# Learned estimates of DFT results for materials that may not exist (not simulated directly)

At the ML-DFT (r2SCAN) level, BaB2Ge2 in P4/nmm shows a real part of the dielectric function at 633 nm of 4.9.

At the ML-DFT (r2SCAN) level, BaTa2NbC4 in P2/m shows a real part of the dielectric function at 633 nm of 5.3.